Predictions of a model fitted to DFT

formula; symmetry; case; functional; result
CoMn(AsO₄)₂; #11; 300 K; ML-r²SCAN+U; specific-heat-weighted anharmonic phonon linewidth in percent of frequency 1.78
Sc₉Fe₄Au₈; #47; -; ML-DFT (r2SCAN); resistivity–mean free path product along the best axis 12.9 ×10⁻¹⁶ Ω m²